Task: estimate the ML-r2SCAN meta-GGA result for rhombohedral ScSrS2 (R-3m, rhombohedral).
Answer: compression modulus 76 GPa